Estimated by a model fitted to DFT

| crystal | space group | case | theory | remark | result |
|---|---|---|---|---|---|
| β-Si3N4 | - | mobile interstitial In, q = +3 | ML-predicted r2SCAN | - | long-range migration barrier 0.18 eV |
| wurtzite GaN | - | nearest-neighbor pair of a Co atom at an interstitial site and a Mo atom occupying a Ga site | estimated HSE06 | shallow levels aren't counted | transition level above valence band (+3/+2) 0.88 eV |
| rutile GeO2 | P42/mnm | lithium substituting for germanium paired with yttrium on the germanium site | surrogate HSE06 | - | defect-pair binding energy for Li_Ge(0) + Y_Ge(-1) → Li_Ge–Y_Ge(-1) 1.44 eV |
| polar orthorhombic HfO2 | - | one Li atom in place of a host Hf atom and the Ba-on-Hf substitution side by side | estimated HSE06 | shallow levels aren't counted | CBM-referenced depth of ε(-3/-5) 3.57 eV |
| bixbyite In2O3 | - | Mo_In-Ti_In pair | surrogate HSE06 | - | binding energy (positive if they attract) (Mo_In(+2) + Ti_In(+1) → Mo_In–Ti_In(+3)) -0.54 eV |
| wurtzite AlN | - | Hf substituting for Al as a nearest neighbour of substitutional Mo on the Al site | ML-predicted HSE06 | shallow levels aren't counted | +4/+3 thermodynamic level (from VBM) 0.33 eV |
| HfZrO4 | Pc | Mn-on-Zr substitution and the W-on-Zr substitution on neighbouring sites, an ordered alloy | ML-HSE06 | - | Fermi-level-dependent binding energy at mid-gap 0.97 eV |
| θ-Al2O3 | C2/m | In_Al-Mg_Al complex | ML-estimated HSE06 | - | complex binding energy for total charge 0 0.15 eV |
| bulk 2H-MoS2 | - | Sc-on-Mo substitution and substitutional B on the Mo site side by side | ML-HSE06 | - | binding energy (attraction positive) for B_Mo(-1) + Sc_Mo(-1) → B_Mo–Sc_Mo(-2) 0.41 eV |
| 4H-SiC | P63mc | zinc replacing a carbon atom next to an extra, interstitial nitrogen atom | ML-predicted HSE06 | - | stabilization energy of the pair in Zn_C(0) + N_i(0) → Zn_C–N_i(0) 1.9 eV |
| low quartz (SiO2) | - | nearest-neighbor pair of a Na atom occupying a Si site and Ga replacing a Si atom | surrogate HSE06 | shallow levels aren't counted | +1/0 thermodynamic level (from VBM) 1.45 eV |
| β-Ga2O3 | - | nearest-neighbor pair of Sn in place of one Ga atom and a N atom occupying an O site | ML-estimated HSE06 | - | binding energy (positive if they attract) (between neutral defects) 2.48 eV |
| hafnon, HfSiO4 | - | substitutional S on the O site adjacent to Zn substituting for Hf | estimated HSE06 | - | binding energy for S_O(+4) + Zn_Hf(0) → S_O–Zn_Hf(+4) 3.85 eV |
| sphalerite (ZnS) | - | complex of substitutional La on the Zn sublattice and a Mn interstitial | ML-HSE06 | - | binding energy, neutral complex from neutral partners 0.87 eV |
| rutile SnO2 | - | C on Sn's site next to a vacancy of O | surrogate HSE06 | shallow levels aren't counted | +2/+1 level relative to the VBM 2.69 eV |
| zinc-blende SiGe | - | nitrogen substituting for silicon next to an oxygen interstitial, an ordered alloy | estimated HSE06 | - | binding energy for all-neutral constituents 0.68 eV |
| crystalline InGaZnO4, with Ga and Zn ordered in rows | - | Re occupying one Zn site in the first coordination shell of Sn substituting for Ga | ML-estimated HSE06 | shallow levels aren't counted | transition level below conduction band (+5/+4) 2.35 eV |
| W | Im-3m | Y_W + V_W complex, bcc | estimated r2SCAN | - | migration barrier 2.12 eV |
| silicon | - | Ag on Si's site next to interstitial Cu | ML-predicted HSE06 | - | binding energy (positive if they attract) (Fermi level at mid-gap) 0.77 eV |
| bulk 2H-WSe2 | - | Fe-on-W substitution directly beside one As atom in place of a host W atom | ML-predicted HSE06 | - | binding energy, neutral complex from neutral partners 0.04 eV |
| wurtzite ZnO | - | F_O-Si_Zn complex | ML-estimated HSE06 | - | defect-pair binding energy for F_O(+1) + Si_Zn(+2) → F_O–Si_Zn(+3) -1.35 eV |
| monoclinic ZrO2 | P21/c | interstitial H next to interstitial Ni | estimated HSE06 | shallow levels aren't counted | ε(+1/-1) measured down from the conduction band edge 1.27 eV |
| tetragonal SrTiO3 | I4/mcm | one In atom in place of a host Sr atom directly beside Te occupying one O site | ML-HSE06 | - | association energy for In_Sr(+1) + Te_O(0) → In_Sr–Te_O(+1) 0.47 eV |
| garnet Y3Al5O12 | - | Ru(i) with charge +3 | ML-predicted r2SCAN | - | migration enthalpy 1.38 eV |